Estimated by a model fitted to DFT

diamond cubic Si, vacancy–sodium defect pair (V_Si–Na_i) | ML-predicted HSE (remark: shallow levels aren't counted) | acceptor ionization energy (0/−): 0.69 eV
β-N4Si3 in #176, phosphorus–beryllium defect pair (P_Si–Be_i) | estimated HSE | binding energy Eb for P_Si^3- + Be_i^0 ⇌ (P_Si-Be_i)^3- (energy released on pairing): 2.32 eV